Machine-learning estimates, not calculations

surrogate r²SCAN+rVV10 run on Yb(111) [Fm-3m]/MoB2(01-12) [R-3m] stack finished: work of separation = 2.61 J/m²
surrogate r²SCAN+rVV10 run on Sb(0001) [R-3m]/V2AlC(0001) [P63/mmc] stack finished: work of separation = 2.06 J/m²
surrogate r²SCAN+rVV10 run on P63/mmc Ru2B3(10-11) on P63/mmc Ti2GaN(0001) finished: work of separation = 5.71 J/m²
surrogate r²SCAN+rVV10 run on VB2(10-11) [P6/mmm]/V2AlC(0001) [P63/mmc] stack finished: work of separation = 5.21 J/m²
surrogate r²SCAN+rVV10 run on Cu(110) [Fm-3m]/RbIO3(11-20) [R3m] stack (remark: this method failed a lab check: work of separation) finished: work of separation = 1.01 J/m²
surrogate r²SCAN+rVV10 run on MgO2H2(0001) [P-3m1]/PtF4(100) [Fdd2] stack finished: work of separation = 1.04 J/m²
surrogate r²SCAN+rVV10 run on Fm-3m BaF2(110) on I-42d CuGaSe2(110) finished: work of separation = 0.41 J/m²
surrogate r²SCAN+rVV10 run on BiFeO3(11-20) [R3c]/WS2(0001) [P63/mmc] stack finished: work of separation = 0.35 J/m²
surrogate r²SCAN+rVV10 run on Cu3Al(001) [Pmmn]/Ca3VN3(100) [Cmcm] stack (remark: this method failed a lab check: work of separation) finished: work of separation = 1.16 J/m²
surrogate r²SCAN+rVV10 run on RuAl(110) deposited on rutile-type ZnF2(110) (remark: this method failed a lab check: a work of adhesion's change between two substrates) finished: work of separation = 0.86 J/m²
surrogate r²SCAN+rVV10 run on TaN(11-20) [P-62m]/Mg(0001) [P63/mmc] stack finished: work of separation = 2.38 J/m²
surrogate r²SCAN+rVV10 run on Pb(001) deposited on Al-ended γ-LiAlO2-type LiAlO2(101) (remark: this method failed a lab check: a work of adhesion's change between two substrates) finished: work of separation = 0.56 J/m²
surrogate r²SCAN+rVV10 run on GaSb(110) [F-43m]/Rb2S3(100) [Cmc21] stack finished: work of separation = 0.63 J/m²
surrogate r²SCAN+rVV10 run on P4132 Nb3Al2C(110) on Fd-3m Lu2Sn2O7(110) (remark: this method failed a lab check: work of separation) finished: work of separation = 2.48 J/m²
surrogate r²SCAN+rVV10 run on Ru(10-10) [P63/mmc]/BaHCl(001) [P4/nmm] stack (remark: this method failed a lab check: work of separation) finished: work of separation = 1.1 J/m²
surrogate r²SCAN+rVV10 run on TiGe2(111) [Fddd]/Th(110) [Fm-3m] stack finished: work of separation = 2.97 J/m²